# Values estimated by a neural network for possibly hypothetical materials (not simulated directly)

Formula, Space group, Case, Method, Remark, Result
monolayer phosphorene on CoSi2(110), -, -, ML-r²SCAN+rVV10, -, work of adhesion W_adh for rigid separation 1.93 J m-2
Pd8Mo2CuHf, Cmcm, -, ML-DFT-r2SCAN, -, bulk modulus B0 204 GPa
GaZnNi2, P4/mmm, -, ML-DFT-r2SCAN, -, bulk modulus B0 173 GPa
(10-10)-oriented La3AsWO6S3 surface, P63/m, from the bulk band edges, ML-DFT-r2SCAN, -, ionization potential (IP) 5.47 eV
"β-(AlxGa1−x)2O3 (x = 0.625)/β-AlxIn1−xGaO3 (x = 0.5) interface, strained to β-Al0.5Ga1.5O3 (010)", -, -, an ML model of a dielectric-dependent hybrid+SOC, this method failed a lab check, VBO (first layer relative to the second layer) -0.32 eV
Nb, Im-3m, dilute Sn solute, ML-DFT-r2SCAN, -, heat of solution with respect to the pure elemental solute -0.80 eV
NbNdPb2O6, Pccn, -, ML-DFT-r2SCAN, -, mh* 1.29 m_e
(110)-oriented HfRaO3 surface, Pm-3m, -, ML-DFT-r2SCAN, -, surface energy per unit area 1.45 J m-2
BaSrZnSbAs, Cmc21, -, ML-r²SCAN+rVV10, -, me* 0.32 m_e
"In0.125Ga0.875As0.1875P0.8125/In0.0625Al0.375Ga0.5625As interface, strained to InP (110)", -, -, ML-HSE06+SOC, this method failed a lab check, VBO (first layer relative to the second layer) -0.01 eV
(112)-oriented GdNaCl4 surface, I41/a, from the bulk band edges, ML-DFT-r2SCAN, -, ionization potential (IP) 8.00 eV
Ti3Ir on α-Ga2O3(0001), -, -, ML-DFT-r2SCAN, -, energy per unit interface area -3.75 J m-2